# Values estimated by a neural network for materials that may not exist (not first-principles results)

Calculations on the (100) face of ZrC (#225) with ML-GGA-PBEsol yield a specific surface energy of 1.81 J/m². Calculations on the junction between AlP₀.₃₁₂₅As₀.₆₈₇₅ and GaP₀.₁₈₇₅As₀.₈₁₂₅, pseudomorphic on Ge(110) with ML-HSE06 + spin-orbit coupling (remark: this method failed a lab check) yield a conduction band lineup (GaAs₀.₈₁₂₅P₀.₁₈₇₅ measured from AlAs₀.₆₈₇₅P₀.₃₁₂₅) of 0.07 eV. With ML-r²SCAN, we obtain for Ge2SeS3 (R3m) a bulk modulus B_0 of 34.5 GPa. Calculations on Ag₃YAs₂S₈ (#15) with ML-r²SCAN (remark: without LO-TO splitting) yield a highest-frequency Γ mode without LO–TO splitting of 419 1/cm. Calculations on the Ba₄As₂O(110) (I4/mmm)/BaAu₂O₄(112) (I4₁/a) interface with ML-r²SCAN+rVV10 with HSE06 band edges yield a valence band lineup (Ba₄As₂O measured from BaAu₂O₄) of 1.72 eV. Calculations on LaSi in contact with Al₂O₃ with ML-r²SCAN (remark: a learned potential made the glass; this method failed a lab check) yield a gate electrode EWF of 3.37 eV. Calculations on Be₂MgS₃ (#44) with ML-r²SCAN+rVV10 yield a formation enthalpy of -1.31 eV atom⁻¹. Calculations on amorphous Sb33Ge20Se47 with ML-r²SCAN with HSE06's shift (remark: a learned potential made the glass; this method failed a lab check) yield a predicted band gap energy by the Tauc method of 0.78 eV. With ML-r²SCAN, we obtain for C7H7N3 (Pca21) a shear modulus of elasticity of 4.47 GPa. With ML-r²SCAN+rVV10, we obtain for the SnTe₂ bilayer (remark: this method failed a lab check) a work of separation of 0.323 J/m². With ML-r²SCAN, we obtain for a-(GeO₂)₀.₇₇(SiO₂)₀.₁₂(SnO₂)₀.₁₁ (remark: a learned potential made the glass) a static k value of 6.12. Calculations on Cs9As2S6 (I4/mmm) with ML-r²SCAN yield a predicted energy band gap of 0.07 eV. With ML-r²SCAN, we obtain for amorphous Al64S36 oxynitride with 21% N (remark: a learned potential made the glass) a predicted electronic band gap taking tail states into account of 3.43 eV. With ML-r²SCAN, we obtain for PtS (Pm-3m) a bulk modulus B_0 of 150 GPa. With ML-r²SCAN, we obtain for MnIr2RuP4Te4 (P1) (temperature: 300) an average LTC at 300 K excluding isotope scattering, from r2SCAN Boltzmann transport calculations of 13.9 W m-1 K-1. With ML-r²SCAN, we obtain for amorphous Si54Ga11Se35 (remark: a learned potential made the glass) a static k value of 11.6.